Machine-learning estimates, not calculations

Q: What does ML-r2SCAN+rVV10 give for cubic nickel(100) with a cubic Co₂MnSi(110) overlayer?
A: The separation work is 4.39 J m⁻².

Task: estimate the ML-r2SCAN+rVV10 result for cubic cesium(111) with a hexagonal AlTi₄N₃(0001) overlayer.
Answer: separation work 0.98 J m⁻²

Q: What does ML-r2SCAN+rVV10 give for monoclinic magnesium metagermanate (110) with a cubic HoHg(100) overlayer (remark: this method failed a lab check: work of separation)?
A: The separation work is 2.37 J m⁻².

Q: What does ML-r2SCAN+rVV10 give for cobalt aluminide (110)/tantalum monoboride (111) (CrB structure) (remark: this method has passed no lab check, and failed one on pairs that react)?
A: The ideal work of separation (W_sep) is 4.17 J m⁻².

Task: estimate the ML-r2SCAN+rVV10 result for Fm-3m Co2FeAl(111) on F-43m InP(111)B (remark: this method failed a lab check: work of separation).
Answer: separation work 3.54 J m⁻²

Task: estimate the ML-r2SCAN+rVV10 result for P2/c LuTaO4(010) on I41/a AgTcO4(112).
Answer: separation work 0.71 J m⁻²

Task: estimate the ML-r2SCAN+rVV10 result for orthorhombic gadolinium aluminate (100) with a rhombohedral calcium cyanamide (01-12) overlayer.
Answer: separation work 1.77 J m⁻²

Task: estimate the ML-r2SCAN+rVV10 result for trigonal magnesium chloride (0001) with a cubic VTc(110) overlayer (remark: this method failed a lab check: work of separation).
Answer: separation work 0.2 J m⁻²

Q: What does ML-r2SCAN+rVV10 give for lead(001)/Ti-terminated titanium diboride (0001) (aluminium diboride structure) (remark: this method has passed no lab check, and failed one on pairs that react)?
A: The ideal work of separation (W_sep) is 2.75 J m⁻².

Q: What does ML-r2SCAN+rVV10 give for cubic lead sulfide (110) with a cubic neodymium monotelluride (100) overlayer (remark: this method failed a lab check: work of separation)?
A: The separation work is 0.77 J m⁻².

Q: What does ML-r2SCAN+rVV10 give for Fm-3m Pt(111) on C2/c Cu6Sn5(110)?
A: The separation work is 3.13 J m⁻².

Task: estimate the ML-r2SCAN+rVV10 result for cubic chromium nitride (100) with a cubic copper(I) iodide (110) overlayer.
Answer: separation work 0.69 J m⁻²